Estimates, from a fitted model

For each compound: ML-estimated band gap [eV]; ML-estimated thermal conductivity [W/(m K)]; ML-estimated T_m [K]; ML-estimated atomic volume [Å³]
In5Mg2RbTe2S8 2.3, 1.06, 1200, 27.4
CdCs6Te4 2.7, 0.52, 1000, 48.2
EuInAgS3 2.0, 0.88, 1200, 23.6
AsGa3 0.80, 11.6, 610, 20.6
InBa3S4Br 3.4, 0.88, 1600, 28.7
CsSnCl2.56Br0.44 2.6, 0.63, 650, 34.7
La0.03Ba1.97Ge 0.57, 0.56, 1300, 38.8
CsAs5PbO9 3.1, 1.09, 880, 17.52